Task: estimate the ML-r²SCAN on a learned potential's paths result for Sc migration by the vacancy mechanism in Sc2O2S (Pnnm) (charge: 3, path: the easiest).
Answer: activation energy for migration 2.0 eV

Q: What does ML-r²SCAN on a learned potential's paths give for magnesium vacancy diffusion in Mg2Ge (#225) (ion charge: 2, path: the easiest)?
A: The activation energy for migration is 0.5 eV.

Q: What does ML-r²SCAN on a learned potential's paths give for Se migration by the interstitial mechanism in Mn7Se8 (Fm-3m) (path: the easiest)?
A: The activation energy for migration is 0.3 eV.

Task: estimate the ML-r²SCAN on a learned potential's paths result for sulfur vacancy diffusion in Y3Ti6MnS8 (#15) (path: the easiest).
Answer: activation energy for migration 2.2 eV

Task: estimate the ML-r²SCAN+U on a learned potential's paths result for cadmium vacancy diffusion in CdYb4S8 (#166) (ion charge: 2, path: the easiest).
Answer: activation energy for migration 1.2 eV

Task: estimate the ML-r²SCAN on a learned potential's paths result for strontium vacancy diffusion in Sr3IrCa6 (#148) (ion charge: 2, path: the easiest).
Answer: activation energy for migration 0.5 eV

Task: estimate the ML-r²SCAN on a learned potential's paths result for lanthanum vacancy diffusion in La3Co13B2 (#191) (path: the easiest).
Answer: activation energy for migration 1.0 eV

Q: What does ML-r²SCAN on a learned potential's paths give for strontium vacancy diffusion in SrZrWO6 (#163) (ion charge: 2, path: the easiest)?
A: The activation energy for migration is 2.3 eV.

Task: estimate the ML-r²SCAN on a learned potential's paths result for Ba migration by the vacancy mechanism in Ba2Co2Al (Fdd2) (path: the easiest).
Answer: activation energy for migration 0.4 eV

Task: estimate the ML-r²SCAN on a learned potential's paths result for O migration by the vacancy mechanism in Sr6In2O (Fm-3m) (path: the easiest).
Answer: activation energy for migration 2.7 eV

Task: estimate the ML-HSE06 on a learned potential's paths result for tellurium diffusing interstitially in Be3ZnTe4 (#215) (path: the easiest).
Answer: activation energy for migration 0.2 eV

Q: What does ML-r²SCAN on a learned potential's paths give for calcium diffusing interstitially in Ca2SnO4 (#91) (ion charge: 2, path: the easiest)?
A: The activation energy for migration is 0.4 eV.

Task: estimate the ML-r²SCAN on a learned potential's paths result for calcium diffusing interstitially in CaCd2ZnSe4 (#198) (ion charge: 1, path: the easiest).
Answer: activation energy for migration 0.7 eV

Task: estimate the ML-r²SCAN on a learned potential's paths result for O migration by the interstitial mechanism in Nb3CrO8 (I4/mmm) (path: the easiest).
Answer: activation energy for migration 0.7 eV

Q: What does ML-HSE06 on a learned potential's paths give for bismuth vacancy diffusion in Bi2Se3 (#198) (ion charge: 3, path: the easiest)?
A: The activation energy for migration is 0.9 eV.

Q: What does ML-r²SCAN on a learned potential's paths give for lead vacancy diffusion in ordered PbZr0.25Ti0.75O3 (#107) (ion charge: 2, path: the easiest)?
A: The activation energy for migration is 2.8 eV.